{"formula": "Ba5IrAu2", "sg": "C2/c", "case": "Ir and Au on each other's sites, charge: 0", "xc": "ML-r²SCAN", "energy to exchange two nearby atoms [eV]": 0.33}
{"formula": "Pb4(SO3)Cl6·H2O", "sg": "P21/m", "case": "Cl and O on each other's sites, charge: 0", "xc": "ML-r2SCAN+rVV10", "energy to exchange two nearby atoms [eV]": 2.35}
{"formula": "Ra2YO3Cl", "sg": "P4/nmm", "case": "Ra–Y exchange defect, charge: 0", "xc": "ML-r²SCAN", "energy to exchange two nearby atoms [eV]": 2.81}
{"formula": "orthorhombic Au-Mg compound Au3Mg", "sg": "#59", "case": "Au_Mg–Mg_Au double antisite, charge: 0", "xc": "ML-r²SCAN", "energy to exchange two nearby atoms [eV]": 0.81}
{"formula": "hexagonal yttrium manganese cobalt boride (YMnCo3B)", "sg": "#191", "case": "B_Co–Co_B double antisite, charge: 0", "xc": "ML-r²SCAN", "energy to exchange two nearby atoms [eV]": 1.73}
{"formula": "B20 GeMn", "case": "Ge_Mn–Mn_Ge double antisite, charge: 0", "xc": "ML-r²SCAN", "energy to exchange two nearby atoms [eV]": 1.68}
{"formula": "cubic Rh-Au compound RhAu7", "sg": "#215", "case": "Rh_Au–Au_Rh double antisite, charge: 0", "xc": "ML-r²SCAN", "energy to exchange two nearby atoms [eV]": 0.08}
{"formula": "MnCoRuAl", "sg": "F-43m", "case": "Al and Co on each other's sites, charge: 0", "xc": "ML-r²SCAN", "energy to exchange two nearby atoms [eV]": 0.59}
{"formula": "cubic P2Si", "sg": "#205", "case": "P_Si–Si_P double antisite, charge: 0", "xc": "ML-r²SCAN", "energy to exchange two nearby atoms [eV]": 1.98}
{"formula": "Cs11Hg4Br3Cl16", "sg": "P3", "case": "Hg and Cs on each other's sites, charge: 0", "xc": "ML-r2SCAN+rVV10", "energy to exchange two nearby atoms [eV]": 1.32}
{"formula": "Mg2CdZn2", "sg": "P4/mbm", "case": "Cd and Zn on each other's sites, charge: 0", "xc": "ML-r²SCAN", "energy to exchange two nearby atoms [eV]": 0.14}
{"formula": "struvite-type TlMgAsO4·6H2O", "case": "Mg_As–As_Mg double antisite, charge: 0", "xc": "ML-r²SCAN", "energy to exchange two nearby atoms [eV]": 2.78}
{"formula": "tetragonal Zr-V-Au compound Zr2VAu", "sg": "#123", "case": "Au_Zr–Zr_Au double antisite, charge: 0", "xc": "ML-r²SCAN", "energy to exchange two nearby atoms [eV]": 1.23}
{"formula": "monoclinic calcium nickel oxide (Ca4NiO)", "sg": "#15", "case": "Ni_Ca–Ca_Ni double antisite, charge: 0", "xc": "ML-r²SCAN", "energy to exchange two nearby atoms [eV]": 2.92}
{"formula": "monoclinic Ca-Cu-Ag compound Ca6Cu2Ag", "sg": "#14", "case": "Cu_Ca–Ca_Cu double antisite, charge: 0", "xc": "ML-r²SCAN", "energy to exchange two nearby atoms [eV]": 1.59}
{"formula": "Y4Sc3", "sg": "I4/mmm", "case": "Y and Sc on each other's sites, charge: 0", "xc": "ML-r²SCAN", "energy to exchange two nearby atoms [eV]": 0.05}
{"formula": "triclinic CaNaO8S2", "sg": "#2", "case": "Ca_Na–Na_Ca double antisite, charge: 0", "xc": "ML-r²SCAN", "energy to exchange two nearby atoms [eV]": 0.19}
{"formula": "tetragonal zinc tin arsenide (ZnSnAs2)", "sg": "#122", "case": "Zn_Sn–Sn_Zn double antisite, charge: 0", "xc": "ML-r2SCAN+rVV10", "energy to exchange two nearby atoms [eV]": 0.67}
{"formula": "AcSb3P6", "sg": "R3m", "case": "Ac and Sb on each other's sites, charge: 0", "xc": "ML-r2SCAN+rVV10", "energy to exchange two nearby atoms [eV]": 1.17}
{"formula": "tetragonal strontium gold germanide (SrAuGe3)", "sg": "#107", "case": "Ge_Au–Au_Ge double antisite, charge: 0", "xc": "ML-r²SCAN", "energy to exchange two nearby atoms [eV]": 0.39}
{"formula": "tetragonal copper indium selenide (CuIn5Se8)", "sg": "#111", "case": "In_Cu–Cu_In double antisite, charge: 0", "xc": "ML-r2SCAN+rVV10", "energy to exchange two nearby atoms [eV]": 0.43}
{"formula": "rhombohedral neodymium promethium thulium telluride (Nd4PmTm3Te8)", "sg": "#166", "case": "Pm_Tm–Tm_Pm double antisite, charge: 0", "xc": "ML-r2SCAN+rVV10", "energy to exchange two nearby atoms [eV]": -0.09}
{"formula": "orthorhombic Y-Sn-Ga compound YSn5Ga2", "sg": "#71", "case": "Ga_Sn–Sn_Ga double antisite, charge: 0", "xc": "ML-r²SCAN", "energy to exchange two nearby atoms [eV]": 0.08}
{"formula": "rhombohedral BaGe5O17Zr3", "sg": "#148", "case": "Ge_Zr–Zr_Ge double antisite, charge: 0", "xc": "ML-r²SCAN", "energy to exchange two nearby atoms [eV]": 1.58}
{"formula": "SrZnTi(CO4)3", "sg": "R3c", "case": "Sr and Ti on each other's sites, charge: 0", "xc": "ML-r²SCAN", "energy to exchange two nearby atoms [eV]": 3.77}
{"formula": "SiCrTeO6", "sg": "P-31c", "case": "Cr and Te on each other's sites, charge: 0", "xc": "ML-r2SCAN+U", "energy to exchange two nearby atoms [eV]": 2.22}
{"formula": "Sc2PtGa8", "sg": "P4/mmm", "case": "Pt and Sc on each other's sites, charge: 0", "xc": "ML-r²SCAN", "energy to exchange two nearby atoms [eV]": 1.86}
{"formula": "triclinic STe2Zn3", "sg": "#2", "case": "Te_Zn–Zn_Te double antisite, charge: 0", "xc": "ML-r2SCAN+rVV10", "energy to exchange two nearby atoms [eV]": 4.51}
{"formula": "monoclinic Rh-In compound Rh7In3", "sg": "#12", "case": "In_Rh–Rh_In double antisite, charge: 0", "xc": "ML-r²SCAN", "energy to exchange two nearby atoms [eV]": 0.73}
{"formula": "tetragonal V-Mn-Ir compound VMnIr2", "sg": "#123", "case": "paired V-on-Ir and Ir-on-V antisites, charge: 0", "xc": "ML-r²SCAN", "energy to exchange two nearby atoms [eV]": 0.93}
{"formula": "ScPt2", "sg": "Pnma", "case": "Sc and Pt on each other's sites, charge: 0", "xc": "ML-r²SCAN", "energy to exchange two nearby atoms [eV]": 2.24}
{"formula": "tetragonal Cd-Mo-W-Au compound Cd12Mo3W5Au3", "sg": "#87", "case": "Cd_Au–Au_Cd double antisite, charge: 0", "xc": "ML-r²SCAN", "energy to exchange two nearby atoms [eV]": 0.29}